Neural-network predictions for real and hypothetical materials

Formula & Space group & System & Functional & Remark & Result \\
\hline
Zn0.5625Cd0.4375S0.3125Se0.6875/Al0.875Ga0.125As0.8125Sb0.1875, coherently strained to (001)-oriented GaAs & - & - & ML-HSE06+SOC & this method failed a lab check & Ec(second layer) - Ec(first layer) 0.52 eV \\
crystalline TaTiN2 on amorphous HfSiO4 with 7 O/nm² between them & - & - & ML-r2SCAN & a learned potential made the glass & unrelaxed work of separation 3.11 J/m² \\
Mn2Ca3BaO8 & P4mm, #99 & - & ML-r²SCAN+U and HSE06 & - & optical dielectric constant 4.97 \\
F-43m CdSe(110) on I-4 ZnAl2Se4(100) & - & - & ML-r²SCAN+rVV10 with HSE06 band edges & - & Ev(film) - Ev(substrate) 0.66 eV \\
Ir(111)/Al-terminated V2AlC(0001) (211 MAX type) & - & - & ML-r²SCAN+rVV10 & this method failed a lab check & reversible work per unit area to separate the interface into two free surfaces 4.94 J/m² \\
VLaS4 & I4_1/a, #88 & La vacancy migration, ion charge: 3, path: the easiest & ML-r²SCAN on a learned potential's paths & - & diffusion energy barrier 1.71 eV \\
Hf3Os on amorphous Al2O3 & - & - & ML-r2SCAN & a learned potential made the glass & unrelaxed work of separation 3.50 J/m² \\
MnPS4 & C2/m, #12 & - & ML-HSE06 & - & estimated band gap 0.29 eV \\